{"compound": "ScZn12/ZnO(000-1) stack", "method": "ML-r²SCAN with HSE06 band edges", "remark": "this method failed a lab check", "φ_Bn [eV]": 0.1}
{"compound": "C14H15BrO3", "space_group": "P21", "method": "ML-r²SCAN", "shear modulus G [GPa]": 4.6}
{"compound": "KNbO3/AgNbO3 interface, pseudomorphic on SrSnO3(001)", "method": "an ML model of a dielectric-dependent hybrid with spin–orbit coupling", "remark": "this method failed a lab check", "VBO (KNbO3 relative to AgNbO3) [eV]": -0.6}
{"compound": "rhombohedral CaZrO3", "space_group": "R-3c", "system": "interstitial zirconium (Zr_i)", "method": "ML-HSE06", "remark": "further charges may be stable", "(0/-1) charge transition level above the VBM [eV]": 5.1}